Values estimated by a neural network for possibly hypothetical materials (not first-principles results):

Within ML-HSE06, the O self-interstitial (O_i) in trigonal Mg2CdO3 in P-3m1 (remark: further charges may be stable) is found to have a transition level above valence band (+1/0) of 0.6 eV.
The (311) surface of La4CoNi5Ge in F-43m was studied in ML-r2SCAN+rVV10, where its work function equals 2.8 eV.
hexagonal Y6CdBi2 in P-62m was studied in ML-r2SCAN+rVV10, where its predicted band gap equals 0.0 eV.
Within ML-r²SCAN, orthorhombic NbCu3Mo2O5 in Amm2 is found to have a bulk modulus of 183 GPa.
Pb on Bi's site in Bi2Te3 in R-3m was studied in ML-DD-RSH-CAM (remark: further charges may be stable), where its transition level above valence band (0/-1) equals 0.0 eV.
KCe(CO3)(PO4) in P21 was studied in ML-r2SCANh, where its formation energy equals -2.6 eV/atom.
Within ML-HSE06, CdCN3H6I3 in C2/c is found to have an electronic permittivity of 3.4.
Within ML-r²SCAN, orthorhombic CaZnSiO4 in Pnma (at 300 K) is found to have an isotopically pure lattice thermal conductivity of 4 W/(m K).
a Co3Ga gate on amorphous Al2O3, with 2 interfacial O atoms per nm² was studied in ML-r²SCAN (remark: a learned potential made the glass; this method failed a lab check), where its effective work function equals 4.7 eV.
a-Si0.51La0.27Al0.22O1.76 was studied in an ML model of a learned potential, where its density equals 3.6 g/cm³.
rhombohedral Ti9Al6Cr2N7 in R-3m was studied in ML-r²SCAN, where its bulk modulus equals 174 GPa.
Within ML-r2SCAN+rVV10 with HSE06 band edges, the ScGe (111)/CaGeN2 (110) contact (remark: this method failed a lab check) is found to have an electron barrier of 2.0 eV.
A dilute Al solute in Zr in P63/mmc was studied in ML-r²SCAN, where its heat of solution from its element equals -0.8 eV.
tetragonal Mn3Ge5 in P-4n2 was studied in ML-r²SCAN, where its plasma frequency equals 1.7 eV.
Within ML-r²SCAN, orthorhombic La6Hf12ZnPt2Rh12 in Fmmm is found to have a shear modulus of 36 GPa.
Within ML-PBEsol with spin–orbit coupling, cubic Ca3Zn4Ag15Rh in F-43m is found to have a resistivity at 300 K of 21 μΩ cm.